Estimates, from a fitted model

For each compound: ML-estimated transverse sound velocity [km/s]; ML-estimated Young's modulus [gigapascals]; ML-estimated bulk modulus B [GPa]; ML-estimated melting point [K]
MgBeSn2P4 3.18 94 70 1212
sodium plumbite (Na2PbO2) 1.95 53 37 1014
Ge0.98Bi0.02Te 1.88 53 37 882
Ca2Si3Ag6O11 2.17 73 100 1369
Sn3Al2Ba3O12 3.29 167 130 1889
KCo0.08Ni1.92S2 2.32 54 43 1184
CuCaSrF6 2.81 83 70 1372
GaCo3 2.65 163 180 1369
CoBaSb 1.97 61 51 1371
Sm0.08Y0.92 2.24 57 41 1523
FeMoHf 2.48 197 180 1975
Nd2MoO6 (C2/c) 2.79 127 110 1897
NiFeZr2Sb2 3.06 190 130 1696
Sb2MgSi 2.28 57 51 955
Ba0.92Ni4Sb7.26Sn4.74 2.41 111 80 1060
Ce0.94Eu0.06 1.33 30.7 20 798
CuNi6P4 2.77 148 170 1344
Cd0.1Zn0.9S 2.72 82 75 1731
CsNa8Al3P6 2.73 44.5 31 1135
Cu3FeS4 2.21 58 75 1111
Ta0.5Ti0.5Fe2 (P63/mmc) 3.13 258 220 1857
NiSnSe3 1.86 52 39 1062
Ti0.1Zr0.9CoSb 3.15 199 130 1875
Tl2Mg3 1.43 34.4 40 657